Estimated by a model fitted to DFT

{"formula": "I4/mcm Ta2Ni(110) on P4/mmm Sr2Nb5O9(001)", "xc": "estimated r2SCAN+rVV10", "interface separation energy [J/m2]": 2.88}
{"formula": "P63/mmc Tl(10-11) on Cmcm Hf3AlN(010)", "xc": "estimated r2SCAN+rVV10", "interface separation energy [J/m2]": 2.37}
{"formula": "Cmcm Hf3AlN (001) deposited on I4/mmm Pt2Si (100)", "xc": "estimated r2SCAN+rVV10", "interface separation energy [J/m2]": 3.7}
{"formula": "I41/amd Mo2N (001) deposited on Im-3m V (110)", "xc": "estimated r2SCAN+rVV10", "interface separation energy [J/m2]": 4.86}